Fe₃Cr₂ (space group I4/mmm)
functional: ML-DFT-r2SCAN
ε_2^inter(1 eV): 41.9

YAlAs₂O₈ (space group C2/m)
functional: ML-r²SCAN+U shifted to the HSE06 gap
optical constant n at 589 nm: 1.79

ScY₄S₄ (space group I4/m)
functional: ML-DFT-r2SCAN
minimum unscreened plasma frequency: 3.01 eV

Ir₂Si₃ (space group Pbcn)
functional: ML-DFT-r2SCAN
Re ε_r at 633 nm wavelength: 13.9